Machine-learning estimates, not calculations

We ran ML-estimated HSE06 on C on the Ga sublattice immediately neighbouring interstitial Mn in wurtzite GaN and found that its defect-pair binding energy for C_Ga(+1) + Mn_i(+1) → C_Ga–Mn_i(+2) is 1.61 eV.

We ran estimated HSE06 on a complex of a single C atom replacing O and a single As atom replacing Ga at nearest-neighbour separation in β-Ga2O3 (C2/m) and found that its binding energy (attraction positive) for As_Ga(+2) + C_O(+2) → As_Ga–C_O(+4) is -0.12 eV.

When Al at a site normally held by Si as a nearest neighbour of Sb substituting for Si in orthorhombic Si2N2O is calculated with ML-estimated HSE06, the binding energy associated with Al_Si(-1) + Sb_Si(+1) → Al_Si–Sb_Si(0) is 0.84 eV.

When a complex of Ge substituting for W and substitutional C on the S site at nearest-neighbour separation in bulk 2H-WS2 is calculated with ML-predicted HSE06, the complex binding energy for total charge -2 is 0.1 eV.

When a Cl_O substitution paired with substitutional Se on the O sublattice in quartz-type GeO2 is calculated with ML-HSE06, the binding energy of the complex formed via Cl_O(+1) + Se_O(+2) → Cl_O–Se_O(+3) is -0.71 eV.

When a nearest-neighbor pair of a nitrogen interstitial and magnesium substituting for carbon in diamond is calculated with ML-predicted HSE06, the binding energy evaluated at the conduction band's bottom is -0.61 eV.

We ran ML-estimated HSE06 on Mo on Si's site next to interstitial Be in zircon (ZrSiO4) and found that its neutral complex dissociation energy is 1.28 eV.

We ran ML-predicted HSE06 on the C_B-Na_B pair in h-BN (P63/mmc) and found that its reaction energy gain for C_B(+1) + Na_B(-1) → C_B–Na_B(0) is 2.18 eV.

When the 1NN complex of the Cr_i defect with an interstitial K atom in MgO (Fm-3m) is calculated with ML-estimated HSE06, the energy released by the reaction Cr_i(+1) + K_i(+1) → Cr_i–K_i(+2) is -0.27 eV.

When the F_O-Ti_Y pair in cubic Y2O3 (Ia-3) is calculated with ML-HSE06, the fixed-charge binding energy for F_O(-1) + Ti_Y(-1) → F_O–Ti_Y(-2) is 0.05 eV.

We ran ML-HSE06 on a complex of a Fe_Si substitution and a F_i interstitial in diamond cubic Si (Fd-3m) and found that its pair binding energy for a Fermi level at mid-gap is 0.64 eV.

We ran estimated HSE06 on the nearest-neighbour pair of the Cr interstitial and the F-on-O substitution in alpha-quartz SiO2 and found that its binding energy (positive if they attract) (F_O(+1) + Cr_i(0) → F_O–Cr_i(+1)) is 1.64 eV.

We ran ML-estimated HSE06 on substitutional Sc on the C site next to the C interstitial in 4H-SiC (P63mc) and found that its binding energy of the +3 complex is 2.16 eV.

We ran estimated HSE06 on the Re_Ge-H_i complex in diamond-cubic Ge and found that its association energy for Re_Ge(+1) + H_i(-1) → Re_Ge–H_i(0) is 1.3 eV.

When Na at a site normally held by Si as a nearest neighbour of the C_N substitutional defect in β-Si3N4 is calculated with ML-predicted HSE06, the binding energy evaluated at the conduction band's bottom is -2.25 eV.

When interstitial Cu paired with the Li_Zr substitutional defect at nearest-neighbour distance in monoclinic ZrO2 (P21/c) is calculated with surrogate HSE06, the complex binding energy with E_F at the host's own trapped hole's level is 0.37 eV.